However they are worded, all statements below give machine-learned estimates of the named method's results, not calculations or measurements. Some random noise has been added.

When a tantalum interstitial defect paired with a zirconium interstitial defect in 4H-SiC is treated with estimated HSE06, the binding energy of the complex (isolated defects minus complex) for neutral defects is 3.29 eV.
Next is Tl(0001)/Pd$_2$Si(0001) (Fe2P structure) with N at a coverage of 1.00 ML between film and substrate (remark: not checked against measurements), where estimated r2SCAN puts the impurity-modified work of separation at 0.8 J/m^2.
For the Ta$_5$B$_6$/Si(110) heterointerface hosting the Se_Si substitutional defect (remark: an idealized interface), we find the estimated r2SCAN dopant segregation energy to be -2.14 eV.
The estimated HSE06 binding energy (positive if they attract) (between neutral defects) for a Mo interstitial paired with a Ru interstitial (Mo_i–Ru_i) in zinc-blende CdTe is 3.4 eV.
Within the estimated HSE06 approximation, the binding energy Eb (> 0 is attractive) for neutral pair from neutral constituents for interstitial Al paired with a Cr interstitial in wurtzite aluminum nitride (P63mc, no. 186) takes the value 0.6 eV.
We report the estimated r2SCAN bulk-to-interface segregation energy for substitutional S where ZrGe meets SiGe(001) (remark: an idealized interface) as -2.9 eV.
The dopant segregation energy (positive if the dopant prefers the semiconductor interior to every interface site) obtained with estimated r2SCAN for an interface between Ru and Ge(110) containing Sb occupying one Ge site (remark: an idealized interface) is about -1.3 eV.
In the estimated HSE06 description of a single Cu adatom with O on the Mo sublattice as its nearest neighbour in monolayer MoTe$_2$, the pair binding strength (energy by which the neutral pair lies below its separate neutral constituents) is about 1.88 eV.
Applied to Pb(111) in contact with B-ended TaB$_2$(0001) (aluminium diboride structure) across an interface containing 12.1 atoms/nm² of C (remark: not checked against measurements), estimated r2SCAN gives the relaxed work of separation (cost per unit area of detaching the film, with the impurity on the more favourable face) as 0.1 J/m^2.
